A fitted model's guesses for possibly hypothetical materials (not simulated directly)

At the ML-r²SCAN+rVV10 with HSE06 band edges level, triclinic CaGe2O5(010) grown on tetragonal CuGaSe2(103) shows a valence offset (film less substrate) of -3.39 eV. At the ML-r²SCAN level, amorphous Fe77Ta13Si10 (remark: a learned potential made the glass) shows a density of 9.10 g/cm³. According to ML-r²SCAN+U, MoMg2Li3O6 in I4_1/a has an electron effective mass of 3.2 electron masses. According to an ML model of a dielectric-dependent hybrid + SOC, LaAl0.5Sc0.5O3/Y0.5Bi0.5Al0.25Sc0.75O3 on K0.5Ag0.5TaO3(001) (remark: this method failed a lab check) has an electron barrier from the first layer into the second of -1.23 eV. At the ML-r²SCAN+rVV10 level, amorphous Ge17Si22Se61 (remark: a learned potential made the glass) shows a Young's modulus of 17.2 GPa. At the ML-r²SCAN level, the (100) face of VAg2LiO4 in P4_2/mcm shows an ionization energy of 5.58 eV. At the ML-r²SCAN+rVV10 level, monolayer MoTe2 on RuAl(110) shows a unrelaxed work of separation of 1.53 J/m². According to ML-r²SCAN, SnHf6TeO16 in P-1 (at 300 K) has an isotopically pure lattice thermal conductivity of 4.5 W/(m K). At the ML-r²SCAN level, Au9Ca2Sr in R-3m shows a plasma frequency of 4.38 eV. At the ML-r²SCAN level, the (025) face of ScHf4N6 in Cmcm shows a surface energy of 1.85 J/m². According to ML-r²SCAN+U, Cu3Co2In6Tm4O30 in Pnnm has a formation energy of -1.71 eV per atom. According to ML-r²SCAN, the (10-2) face of AuFe3Zn in P2_1/m has a surface energy of 1.61 J/m². At the ML-DD-RSH-CAM level, a C substitutional on Sc in ordered Sc0.2In0.8N in I4/m (remark: further charges may be stable) shows a transition level above valence band (+1/0) of 1.62 eV. At the ML-r²SCAN level, the (10-10) face of AlLaCO in P6_3mc (from the bulk band edges) shows an ionization energy of 3.36 eV. At the ML-r²SCAN0 level, I3ScB2O6 in P6_3 shows an electronic permittivity of 3.68. According to ML-HSE, KNiOs2O8 in C2/m has a predicted band gap of 0.05 eV.